Values estimated by a neural network for known or invented materials (not calculations).

Q: What does ML-r2SCAN give for the a-SiO<sub>2</sub>/a-HfO<sub>2</sub> interface with Gd–Tc oxide interlayer (cation ratio 50:50) (remark: a learned potential made the glass; this method failed a lab check; the HfO2 is largely crystalline)?
A: The V<sub>th</sub> shift is -0.319 V.

Task: estimate the ML-r2SCAN result for amorphous SiO2/HfO2 with an oxide layer of 75% Ca and 25% Ta (remark: a learned potential made the glass; this method failed a lab check; the HfO2 is largely crystalline).
Answer: V<sub>th</sub> shift -0.703 V

Q: What does ML-r2SCAN give for amorphous SiO2/HfO2 with an oxide layer of 50% Ba and 50% Ho (remark: a learned potential made the glass; this method failed a lab check; the HfO2 is largely crystalline)?
A: The V<sub>th</sub> shift is -0.921 V.

Q: What does ML-r2SCAN give for the a-SiO<sub>2</sub>/a-HfO<sub>2</sub> interface with Al–Ta oxide interlayer (cation ratio 75:25) (remark: a learned potential made the glass; this method failed a lab check; the HfO2 is largely crystalline)?
A: The V<sub>th</sub> shift is 0.147 V.

Q: What does ML-r2SCAN give for amorphous SiO2/HfO2 with an oxide layer of 50% Ga and 50% Lu, at 10.9×10¹⁴ cations/cm² (remark: a learned potential made the glass; this method failed a lab check; the HfO2 is largely crystalline)?
A: The V<sub>th</sub> shift is -0.078 V.

Task: estimate the ML-r2SCAN result for amorphous SiO2/HfO2 with an oxide layer of 50% Sc and 50% Te (remark: a learned potential made the glass; this method failed a lab check; the HfO2 is largely crystalline).
Answer: V<sub>th</sub> shift -0.478 V

Task: estimate the ML-r2SCAN result for the a-SiO<sub>2</sub>/a-HfO<sub>2</sub> interface with Hg–Nb oxide interlayer (cation ratio 50:50) (remark: a learned potential made the glass; this method failed a lab check; the HfO2 is largely crystalline).
Answer: V<sub>th</sub> shift -0.589 V

Task: estimate the ML-r2SCAN result for the a-SiO<sub>2</sub>/a-HfO<sub>2</sub> interface with Gd–Lu oxide interlayer (cation ratio 75:25) (remark: a learned potential made the glass; this method failed a lab check; the HfO2 is largely crystalline).
Answer: V<sub>th</sub> shift -0.395 V

Q: What does ML-r2SCAN give for the a-SiO<sub>2</sub>/a-HfO<sub>2</sub> interface with Te–V oxide interlayer (cation ratio 50:50) (remark: a learned potential made the glass; this method failed a lab check; the HfO2 is largely crystalline)?
A: The V<sub>th</sub> shift is -0.665 V.

Q: What does ML-r2SCAN give for the a-SiO<sub>2</sub>/a-HfO<sub>2</sub> interface with Ba–Zr oxide interlayer (cation ratio 75:25) (remark: a learned potential made the glass; this method failed a lab check; the HfO2 is largely crystalline)?
A: The V<sub>th</sub> shift is -1.134 V.

Q: What does ML-r2SCAN give for amorphous SiO2/HfO2 with an oxide layer of 50% Al and 50% Pr (remark: a learned potential made the glass; this method failed a lab check; the HfO2 is largely crystalline)?
A: The V<sub>th</sub> shift is -0.328 V.

Q: What does ML-r2SCAN give for the a-SiO<sub>2</sub>/a-HfO<sub>2</sub> interface with Ga–Li oxide interlayer (cation ratio 75:25) (remark: a learned potential made the glass; this method failed a lab check; the HfO2 is largely crystalline)?
A: The V<sub>th</sub> shift is -0.296 V.

Q: What does ML-r2SCAN give for the a-SiO<sub>2</sub>/a-HfO<sub>2</sub> interface with Y–Dy oxide interlayer (cation ratio 75:25) (remark: a learned potential made the glass; this method failed a lab check; the HfO2 is largely crystalline)?
A: The V<sub>th</sub> shift is -0.390 V.

Q: What does ML-r2SCAN give for the a-SiO<sub>2</sub>/a-HfO<sub>2</sub> interface with Zr–Sr oxide interlayer (cation ratio 75:25) (remark: a learned potential made the glass; this method failed a lab check; the HfO2 is largely crystalline)?
A: The V<sub>th</sub> shift is -0.417 V.

Task: estimate the ML-r2SCAN result for the a-SiO<sub>2</sub>/a-HfO<sub>2</sub> interface with U–Li oxide interlayer (cation ratio 75:25) (remark: a learned potential made the glass; this method failed a lab check; the HfO2 is largely crystalline).
Answer: V<sub>th</sub> shift -0.427 V

Q: What does ML-r2SCAN give for the a-SiO<sub>2</sub>/a-HfO<sub>2</sub> interface with Al–Lu oxide interlayer (cation ratio 50:50) (remark: a learned potential made the glass; this method failed a lab check; the HfO2 is largely crystalline)?
A: The V<sub>th</sub> shift is -0.091 V.